Machine-learning estimates, not calculations

formula  space group  system  method  binding energy of the +2 complex [eV]
rutile SnO2  P42/mnm  interstitial Be beside the Sn vacancy  estimated HSE06  1.83